Within an ML model of a dielectric-dependent hybrid+SOC, a KTaxNb1−xO3 (x = 0.75)/KTaxSb1−xO3 (x = 0.25) heterostructure grown on KTa0.5Sb0.5O3(001) (remark: this method failed a lab check) is found to have a VBM of KTa0.75Nb0.25O3 relative to KTa0.25Sb0.75O3 of 0.35 eV.
β-Ga2O3/β-Lu0.75In0.5Ga0.75O3 on β-Al0.25In0.25Ga1.5O3(−201) was studied in an ML model of a dielectric-dependent hybrid+SOC (remark: this method failed a lab check), where its VBM of β-Ga2O3 relative to β-Lu0.75In0.5Ga0.75O3 equals -0.51 eV.
a β-Al0.25In0.5Ga1.25O3/β-Ga2O3 heterostructure grown on β-Al1.25In0.5Ga0.25O3(001) was studied in an ML model of a dielectric-dependent hybrid+SOC (remark: this method failed a lab check), where its VBM of β-Al0.25In0.5Ga1.25O3 relative to β-Ga2O3 equals 0.14 eV.
Within an ML model of a dielectric-dependent hybrid+SOC, a KSbO3/BiScO3 heterostructure grown on PbSn0.5Ti0.5O3(001) (remark: this method failed a lab check) is found to have a VBM of KSbO3 relative to BiScO3 of -1.12 eV.
LaIn0.5Y0.5O3/Sr0.5Pb0.5HfO3 on LaInO3(001) was studied in an ML model of a dielectric-dependent hybrid+SOC (remark: this method failed a lab check), where its VBM of LaIn0.5Y0.5O3 relative to Sr0.5Pb0.5HfO3 equals -0.66 eV.
β-Al1.5Ga0.5O3/β-Al1.5In0.5O3 on β-In0.25Ga1.75O3(010) was studied in an ML model of a dielectric-dependent hybrid+SOC (remark: this method failed a lab check), where its VBM of β-Al1.5Ga0.5O3 relative to β-Al1.5In0.5O3 equals 0.12 eV.
a PbZrxHf1−xO3 (x = 0.75)/NdInO3 heterostructure grown on NdScO3(001) was studied in an ML model of a dielectric-dependent hybrid+SOC (remark: this method failed a lab check), where its VBM of PbZr0.75Hf0.25O3 relative to NdInO3 equals 0.67 eV.
Within an ML model of a dielectric-dependent hybrid+SOC, a PbZrxTi1−xO3 (x = 0.5)/CaSnTe3 heterostructure grown on K0.5Ag0.5TaO3(001) (remark: this method failed a lab check) is found to have a VBM of PbZr0.5Ti0.5O3 relative to CaSnTe3 of 0.45 eV.
a BiYO3/BaZrxTi1−xO3 (x = 0.25) heterostructure grown on SrTiO3(001) was studied in an ML model of a dielectric-dependent hybrid+SOC (remark: this method failed a lab check), where its VBM of BiYO3 relative to BaZr0.25Ti0.75O3 equals 1.20 eV.
Within an ML model of a dielectric-dependent hybrid+SOC, a BaZrxTi1−xO3 (x = 0.75)/BaxSr1−xHfO3 (x = 0.5) heterostructure grown on CaHfO3(001) (remark: this method failed a lab check) is found to have a VBM of BaZr0.75Ti0.25O3 relative to Ba0.5Sr0.5HfO3 of 0.21 eV.
Within an ML model of a dielectric-dependent hybrid+SOC, a PbZrxSn1−xO3 (x = 0.25)/PbTiO3 heterostructure grown on PrScO3(001) (remark: this method failed a lab check) is found to have a VBM of PbZr0.25Sn0.75O3 relative to PbTiO3 of -0.50 eV.
Within an ML model of a dielectric-dependent hybrid+SOC, a BiAlxLu1−xO3 (x = 0.25)/LaScO3 heterostructure grown on BaZr0.25Ti0.75O3(001) (remark: this method failed a lab check) is found to have a VBM of BiAl0.25Lu0.75O3 relative to LaScO3 of 0.91 eV.
Within an ML model of a dielectric-dependent hybrid+SOC, a PbTiO3/LaGaO3 heterostructure grown on SrHfO3(001) (remark: this method failed a lab check) is found to have a VBM of PbTiO3 relative to LaGaO3 of 1.07 eV.
a PbSnO3/LaGaxSc1−xO3 (x = 0.25) heterostructure grown on GdScO3(001) was studied in an ML model of a dielectric-dependent hybrid+SOC (remark: this method failed a lab check), where its VBM of PbSnO3 relative to LaGa0.25Sc0.75O3 equals 0.54 eV.
a LaAlxSc1−xO3 (x = 0.25)/Ba0.5Ca0.5Zr0.25Hf0.75O3 heterostructure grown on Ba0.5Ca0.5Hf0.75Ge0.25O3(001) was studied in an ML model of a dielectric-dependent hybrid+SOC (remark: this method failed a lab check), where its VBM of LaAl0.25Sc0.75O3 relative to Ba0.5Ca0.5Zr0.25Hf0.75O3 equals 0.58 eV.
Within an ML model of a dielectric-dependent hybrid+SOC, a LaYO3/LaLuO3 heterostructure grown on KTaO3(001) (remark: this method failed a lab check) is found to have a VBM of LaYO3 relative to LaLuO3 of -0.38 eV.
Within an ML model of a dielectric-dependent hybrid+SOC, a PbHfO3/CaxPb1−xHfO3 (x = 0.5) heterostructure grown on KTaO3(001) (remark: this method failed a lab check) is found to have a VBM of PbHfO3 relative to Ca0.5Pb0.5HfO3 of -0.35 eV.
a β-AlxIn1−xGaO3 (x = 0.75)/β-Al1.25In0.25Ga0.5O3 heterostructure grown on β-Al0.75Ga1.25O3(−201) was studied in an ML model of a dielectric-dependent hybrid+SOC (remark: this method failed a lab check), where its VBM of β-Al0.75In0.25GaO3 relative to β-Al1.25In0.25Ga0.5O3 equals 0.18 eV.
SrSn0.75Ge0.25O3/LaAl0.5In0.5O3 on SrTiO3(001) was studied in an ML model of a dielectric-dependent hybrid+SOC (remark: this method failed a lab check), where its VBM of SrSn0.75Ge0.25O3 relative to LaAl0.5In0.5O3 equals -0.43 eV.
β-Al0.25In0.25Ga1.5O3/β-Al0.75Ga1.25O3 on β-Al0.75In0.25GaO3(001) was studied in an ML model of a dielectric-dependent hybrid+SOC (remark: this method failed a lab check), where its VBM of β-Al0.25In0.25Ga1.5O3 relative to β-Al0.75Ga1.25O3 equals 0.06 eV.
a PbHfO3/SrxPb1−xZrO3 (x = 0.5) heterostructure grown on Ba0.5Pb0.5Hf0.25Sn0.75O3(001) was studied in an ML model of a dielectric-dependent hybrid+SOC (remark: this method failed a lab check), where its VBM of PbHfO3 relative to Sr0.5Pb0.5ZrO3 equals -0.09 eV.
Within an ML model of a dielectric-dependent hybrid+SOC, β-Al0.25In0.5Ga1.25O3/β-AlGaO3 on β-AlIn0.5Ga0.5O3(010) (remark: this method failed a lab check) is found to have a VBM of β-Al0.25In0.5Ga1.25O3 relative to β-AlGaO3 of 0.11 eV.
Within an ML model of a dielectric-dependent hybrid+SOC, a LaInxLu1−xO3 (x = 0.25)/BaHfxSn1−xO3 (x = 0.75) heterostructure grown on KNbO3(001) (remark: this method failed a lab check) is found to have a VBM of LaIn0.25Lu0.75O3 relative to BaHf0.75Sn0.25O3 of 0.97 eV.
Within an ML model of a dielectric-dependent hybrid+SOC, a β-Al1.25In0.5Ga0.25O3/β-AlxIn1−xGaO3 (x = 0.75) heterostructure grown on β-Al1.25In0.25Ga0.5O3(−201) (remark: this method failed a lab check) is found to have a VBM of β-Al1.25In0.5Ga0.25O3 relative to β-Al0.75In0.25GaO3 of 0.07 eV.
Within an ML model of a dielectric-dependent hybrid+SOC, a NaxAg1−xNbO3 (x = 0.5)/Ba0.5Pb0.5Hf0.25Ge0.75O3 heterostructure grown on BiAl0.75Sc0.25O3(001) (remark: this method failed a lab check) is found to have a VBM of Na0.5Ag0.5NbO3 relative to Ba0.5Pb0.5Hf0.25Ge0.75O3 of 0.24 eV.
a LaGaxSc1−xO3 (x = 0.75)/NaTaO3 heterostructure grown on AgNbO3(001) was studied in an ML model of a dielectric-dependent hybrid+SOC (remark: this method failed a lab check), where its VBM of LaGa0.75Sc0.25O3 relative to NaTaO3 equals 0.21 eV.
a LaInO3/BaSnO3 heterostructure grown on KTaO3(001) was studied in an ML model of a dielectric-dependent hybrid+SOC (remark: this method failed a lab check), where its VBM of LaInO3 relative to BaSnO3 equals 0.82 eV.
a β-AlGaO3/β-Ga2O3 heterostructure grown on β-In0.25Ga1.75O3(010) was studied in an ML model of a dielectric-dependent hybrid+SOC (remark: this method failed a lab check), where its VBM of β-AlGaO3 relative to β-Ga2O3 equals -0.01 eV.
Within an ML model of a dielectric-dependent hybrid+SOC, K0.5Na0.5Ta0.5Nb0.5O3/La0.5Y0.5ScO3 on BiAl0.75Ga0.25O3(001) (remark: this method failed a lab check) is found to have a VBM of K0.5Na0.5Ta0.5Nb0.5O3 relative to La0.5Y0.5ScO3 of -0.26 eV.
Within an ML model of a dielectric-dependent hybrid+SOC, a NaSbO3/BaSnO3 heterostructure grown on KTaO3(001) (remark: this method failed a lab check) is found to have a VBM of NaSbO3 relative to BaSnO3 of -0.04 eV.
a CaHfO3/K0.5Na0.5Ta0.25Nb0.75O3 heterostructure grown on AgTaO3(001) was studied in an ML model of a dielectric-dependent hybrid+SOC (remark: this method failed a lab check), where its VBM of CaHfO3 relative to K0.5Na0.5Ta0.25Nb0.75O3 equals -0.27 eV.
Within an ML model of a dielectric-dependent hybrid+SOC, an AgNbO3/LaScO3 heterostructure grown on K0.5Ag0.5TaO3(001) (remark: this method failed a lab check) is found to have a VBM of AgNbO3 relative to LaScO3 of 0.80 eV.